Compound & Space group & Method & Remark & Result \\
\hline
triclinic C$_{13}$H$_{21}$Cl$_2$As & P-1 & ML-DFT-HSE06 & - & estimated band gap 4.66 eV \\
Pnma Ru2Si(001) on I41/amd ZrSiO4(100) & - & ML-r2SCAN+rVV10 with HSE06 band edges & this method failed a lab check & Φ$_{Bn}$ 1.94 eV \\